# Estimates from a network trained on simulations (not simulated directly)

compound  symmetry  theory  result
NaSi$_{3}$Ge$_{2}$SbAs  P1  ML-HSE  electronic permittivity 11
lanthanum indium oxide (LaInO$_{3}$)  P6$_{3}$cm  ML-HSE  electronic permittivity 3.9
Ca4Tl3VSiBO14  P1  ML-HSE  electronic permittivity 3.9
scandium orthoniobate (ScNbO$_{4}$)  P2/c  ML-r²SCAN  electronic permittivity 4.9
LiYMo$_{6}$Se$_{6}$S$_{2}$  P1  ML-r²SCAN  electronic permittivity by r2SCAN 13
Ba2PuMn5Si2O16  Pnma  ML-r²SCAN+U and HSE06  electronic permittivity 4.2
Li$_{4}$Al$_{3}$Ti$_{3}$Ta$_{5}$O$_{25}$  Cm  ML-r²SCAN  electronic permittivity 4.4
gold monochloride (AuCl)  P3$_{2}$21  ML-r²SCAN  electronic permittivity by r2SCAN 5.0
SrCdMgSbAs  P2$_{1}$  ML-r²SCAN and r²SCAN+rVV10  electronic permittivity 10
Sr$_{6}$PdSe$_{5}$  C2/m  ML-HSE  electronic permittivity 5.4
KTlCO$_{3}$  C2/c  ML-HSE  electronic permittivity 3.1
SrTiO3  R-3c  ML-HSE06, on the structure from B3LYP  electronic permittivity in HSE06 5.1